Output of a DFT surrogate for real and hypothetical materials (not first-principles results)

At the ML-r²SCAN level, the Rb₂K₄AuO(011̄) surface (P1, no. 1) shows a surface energy of 0.09 J/m².

At the ML-r2SCAN+rVV10 level, the SrHfSnS₅(100) surface (C2/c, no. 15) shows a surface energy of 0.46 J/m².